Estimates, from a fitted model

For each compound: ML-estimated bandgap [eV]; ML-estimated Debye temperature [K]; ML-estimated formation energy [eV/atom]; ML-estimated Young modulus [GPa]; ML-estimated bulk modulus K [GPa]
Ba3GaSe4Br 2.9 190 -2.0 48 34
Cs7Gd3Na3HgBr21 4.0 130 -2.0 21 17
Rb3NaSe2O8 5.3 260 -1.6 39 29
Al0.97B0.03P 2.4 530 -0.76 120 90
CsPbI2.1Br0.9 2.0 110 -1.2 18 13
NaGe3As3 1.6 220 -0.20 39 28
CdH4C3BrN3O 4.2 210 -0.22 18 13
DyFeS3 0.8 300 -1.5 100 80
Y3Ga5S12 2.8 320 -1.5 77 61
Cu0.646Ag0.034Ga0.64Ge0.35S2 2.3 320 -0.66 78 65
TcH5CN2O3 3.4 300 -0.72 27 19
Pb0.9Ca0.1S 1.0 200 -0.66 68 50
CsW2S4Cl 1.2 190 -1.0 46 33
GaAlS2.7Se0.3 (Cc) 3.4 330 -1.2 62 45
Cs2AgBi0.15Sb0.85Br6 2.1 140 -1.2 23 23
Sr0.1Be0.9O 7.4 830 -3.1 220 140
K2Ce3CuSe6 1.8 200 -1.9 49 37
Sn0.24Ge0.76Se2 2.1 180 -0.36 31 21
NdBrO2 3.2 270 -2.6 76 74
Na0.1Li1.9PtO3 (C2/m) 2.3 380 -1.5 130 110
CeInTe3RhO12 2.4 350 -1.7 120 80
GeBr3.7Cl0.3 4.0 120 -0.76 12 8
VSn2CoO6 1.8 430 -1.9 170 150
CdLa2Se4 1.9 200 -1.8 59 60
NdTlS2 2.1 200 -1.7 61 44
CsTl0.84F0.45Cl2.55 2.7 130 -1.6 18 14
Sr4GeO6 4.5 390 -2.9 120 90
Na3Cs3Ti2F12 3.0 280 -3.4 46 35
KYGeTe4 1.1 150 -0.9 26 19
Rb11Tb12Co3O28 2.5 300 -2.8 100 80
CsLu7Te11 1.1 160 -1.5 49 34
In0.1TePb0.9 0.35 170 -0.36 57 39